Predictions of a model fitted to DFT for materials that may not exist (not first-principles results)

Task: estimate the ML-r2SCAN+rVV10 result for the (100) HgCd<sub>3</sub>O<sub>4</sub> surface [No. 215].
Answer: surface formation energy 0.98 J/m²

Q: What does ML-r2SCAN+rVV10 give for the (101) Ba<sub>6</sub>RaCr<sub>3</sub>Pb<sub>4</sub>S<sub>14</sub> surface [No. 51]?
A: The surface formation energy is 0.63 J/m².

Task: estimate the ML-r2SCAN+rVV10 result for the (001) surface of Mg2Pt5Zn5 [C2/m].
Answer: surface formation energy 1.48 J/m²

Task: estimate the ML-r2SCAN result for the (100) LiGdO<sub>2</sub> surface [No. 141].
Answer: surface formation energy 0.82 J/m²

Q: What does ML-r2SCAN+rVV10 give for the (2-1-13) surface of Zr6GeN3 [R3]?
A: The surface formation energy is 2.15 J/m².

Task: estimate the ML-r2SCAN+rVV10 result for the (103) Sr<sub>3</sub>Pd<sub>2</sub>B<sub>2</sub>ON<sub>2</sub> surface [No. 139].
Answer: surface formation energy 1.12 J/m²

Task: estimate the ML-r2SCAN result for the (100) Ti<sub>3</sub>VGa<sub>4</sub> surface [No. 51].
Answer: surface formation energy 1.69 J/m²

Task: estimate the ML-r2SCAN result for the (001) Ba<sub>7</sub>Co<sub>5</sub> surface [No. 12].
Answer: surface formation energy 0.23 J/m²